ML estimates for possibly hypothetical materials (not simulated directly).

At the ML-r2SCAN meta-GGA level, a ScSi/O-terminated diamond(110) stack shows an interface energy E_int of -4.09 J/m^2.
According to ML-r2SCAN meta-GGA, a ZrMo2/Ga2AsP(001) stack has an interface energy E_int of -0.07 J/m^2.
At the ML-r2SCAN meta-GGA level, an Y3Si5/c-BN(001) stack shows an interface energy E_int of 3.04 J/m^2.
At the ML-r2SCAN meta-GGA level, a NbCrN/CdSe(000-1) stack shows an interface energy E_int of -0.23 J/m^2.
At the ML-r2SCAN meta-GGA level, a PtSb/O-terminated diamond(100) stack shows an interface energy E_int of -0.82 J/m^2.
At the ML-r2SCAN meta-GGA level, a Pt3Si/AlAs(110) stack shows an interface energy E_int of 0.13 J/m^2.
At the ML-r2SCAN meta-GGA level, a ZrTe3/Ga2AsP(001) stack shows an interface energy E_int of 0.52 J/m^2.
At the ML-r2SCAN meta-GGA level, a RhSn2/AlGaN2(000-1) stack shows an interface energy E_int of 2.05 J/m^2.
According to ML-r2SCAN meta-GGA, Ca on InP(001) has an interface energy E_int of -3.19 J/m^2.
According to ML-r2SCAN meta-GGA, Cr3Si on AlSb(001) has an interface energy E_int of 2.05 J/m^2.
According to ML-r2SCAN meta-GGA, a HfPd3/CdZnTe2(001) stack has an interface energy E_int of 1.08 J/m^2.
According to ML-r2SCAN meta-GGA, a HfGe/AlGaN2(000-1) stack has an interface energy E_int of 0.63 J/m^2.
According to ML-r2SCAN meta-GGA, a ZrGa/H-terminated diamond(110) stack has an interface energy E_int of 0.67 J/m^2.
According to ML-r2SCAN meta-GGA, a TiPt3/Ge(111) stack has an interface energy E_int of 0.54 J/m^2.
At the ML-r2SCAN meta-GGA level, a Pd5In3/GaN(10-10) stack shows an interface energy E_int of 1.63 J/m^2.
At the ML-r2SCAN meta-GGA level, a Be5Au/O-terminated diamond(100) stack shows an interface energy E_int of -5.34 J/m^2.
At the ML-r2SCAN meta-GGA level, TaSi2 on Ga2AsP(001) shows an interface energy E_int of 1.55 J/m^2.
According to ML-r2SCAN meta-GGA, a MoNi4/O-terminated diamond(111) stack has an interface energy E_int of -2.25 J/m^2.
According to ML-r2SCAN meta-GGA, a NbSi2/β-Ga2O3(100) stack has an interface energy E_int of 1.02 J/m^2.
According to ML-r2SCAN meta-GGA, a VPd2/BP(110) stack has an interface energy E_int of 1.20 J/m^2.
According to ML-r2SCAN meta-GGA, a TaSi2/diamond(110) stack has an interface energy E_int of 4.23 J/m^2.
According to ML-r2SCAN meta-GGA, a CaAl2/In2AsP(110) stack has an interface energy E_int of -0.28 J/m^2.
According to ML-r2SCAN meta-GGA, a LaCu2/InP(100) stack has an interface energy E_int of -1.50 J/m^2.
According to ML-r2SCAN meta-GGA, a Hf2Cu/BeTe(001) stack has an interface energy E_int of 0.52 J/m^2.